crystal & space group & theory & hole polaron binding [meV] \\
\hline
trigonal Ga₉Sb₇Se₉ & No. 143 & ML-r2SCAN+rVV10 and r2SCAN & 11 \\
La3O3Se & R-3 & ML-r²SCAN & 130 \\
Sb2ZnTiO6 & R3 & ML-r²SCAN & 199 \\
In3Ga16As16P3 & P-4 & ML-r²SCAN & 6 \\
BeCdHf2As4 & I-42m & ML-r2SCAN+rVV10 and r2SCAN & 10 \\
rhombohedral ZrSiO₃ & No. 148 & ML-r2SCAN+rVV10 and r2SCAN & 128 \\
monoclinic GaAcTeSe₂ & No. 4 & ML-r2SCAN+rVV10 and r2SCAN & 28 \\
triclinic YGd₄LaSb₂O₁₄ & No. 2 & ML-r²SCAN & 306 \\